These calculated values have been blurred a little, so none is exact.

We consider Hf-vacancy-assisted migration of Hf-site Sn in polar orthorhombic HfO2 (-4 charge state) (remark: The r2SCAN search in the smaller supercell gave a path whose top lies 0.5 eV above this path's highest saddle in that same cell; The r2SCAN search in 96 sites also met a path whose top is at only about 2.2 eV), for which the approximate r²SCAN upper bound on the migration barrier (in all three dimensions) is 3.6 eV.
With exchange and correlation described by approximate HSE06 with spin–orbit coupling, the electron barrier from the first layer into the second for the Si1−xGex (x = 0.40625)/Si1−xGex (x = 0.53125) interface, pseudomorphic on Si0.78125Ge0.21875(001) is -0.01 eV.
With exchange and correlation described by approximate r2SCAN+rVV10, the work of separation for a film of tetragonal Zr3GeO8 (001) on monoclinic ZrS3 (001) is 0.3 J/m².
Property: metastable transition level below conduction band (-1/-2); system: a Cu–Al defect pair (Cu_i–Al_Hf) in monoclinic HfO2 (P21/c); approximate HSE06 value: 0.59 eV.
If you need the binding energy (positive if they attract) (between neutral defects) for a Ge–B defect pair (GeSi–BC) in 4H-SiC, approximate HSE06 gives 0.43 eV.
For reference, the approximate HSE06 transition level above valence band (0/-2) for a Si–Ca defect pair (SiAl–CaAl) in wurtzite AlN (P63mc) (remark: at or just beyond a band edge in HSE06) is about 5.52 eV.
Property: binding energy (positive if they attract) (Mg_Hf(-2) + Zr_Hf(0) → Mg_Hf–Zr_Hf(-2)); system: a Zr–Mg defect pair (ZrHf–MgHf) in HfO2 (Pca21); approximate PBE0 value: 0.2 eV.
Estimated electron barrier from the first layer into the second for In0.5625Al0.4375As0.875Sb0.125/Al0.375Ga0.625Sb on GaP0.125Sb0.875(110) (approximate HSE06 with spin–orbit coupling): about 0.55 eV.
For the binding energy (positive if they attract) (Fermi level at the conduction band's bottom) of a Sc–Al defect pair (ScHf–AlZr) in ordered Hf0.5Zr0.5O2 (Pc, alloy in an ordered configuration) (remark: Al_Zr–Sc_Hf can rearrange into a lower defect), approximate HSE06 yields -0.36 eV.
[approximate HSE06 with spin–orbit coupling] The electron barrier from the first layer into the second for the InxAl1−xP (x = 0.6875)/GaAs1−xPx (x = 0.5625) interface, pseudomorphic on GaAs(001) is about -0.07 eV.
Q: What is the approximate HSE06 migration barrier (along [0 0 1]) for interstitial Na (Na_i) diffusion in rutile TiO2 (+1 charge state)? A: 0.51 eV.
